Formula; Space group; Theory; Constant-volume specific heat (Cv, 298 K) [J/(g K)]
HfCu2F8; P21/c, No. 14; ML-r²SCAN; 0.507
ZrO3N4; P63/m, No. 176; ML-r²SCAN; 0.668
Be4Zn4TeSe7; F-43m, No. 216; ML-r²SCAN; 0.359
SrZr(BO3)2; R-3c, No. 167; ML-r²SCAN; 0.544